A fitted model's guesses for real and hypothetical materials (not calculations)

Crystal, Space group, Method, Result
monoclinic Mg2Al8Ag6Te5Se9O3, C2/c, ML-r²SCAN, electronic contribution to the dielectric constant from r2SCAN 5.9
rhombohedral Na3VOS3, R3m, ML-r²SCAN, ion-clamped dielectric constant 3.7
trigonal Ca3Se2S, P-3m1, ML-r2SCAN and r2SCAN+rVV10, ion-clamped dielectric constant 4.9
monoclinic Ca2Si3O8, P21/c, ML-HSE06, ion-clamped dielectric constant 2.5
AgScS2, C2/m, ML-r2SCAN and r2SCAN+rVV10, ion-clamped dielectric constant 7.4
triclinic Ca2ZnSb2O8, P1, ML-HSE06, ion-clamped dielectric constant 3.4
monoclinic GdInO2(O2), Cm, ML-r2SCAN and HSE06, ion-clamped dielectric constant 3.9
orthorhombic Ba2Ta2O7, Pmmn, ML-r²SCAN, ion-clamped dielectric constant 4.4
monoclinic Li2CoGeSe4, Pc, ML-r2SCAN and PBEsol+U, ion-clamped dielectric constant 6.7
monoclinic SrCaW(PO4)2, C2/m, ML-HSE06, ion-clamped dielectric constant 3.1
triclinic K5Ni6O12, P1, ML-r2SCAN+U and HSE06, ion-clamped dielectric constant 4.0
monoclinic NaCa2ReN4, P21, ML-r²SCAN, electronic contribution to the dielectric constant from r2SCAN 4.4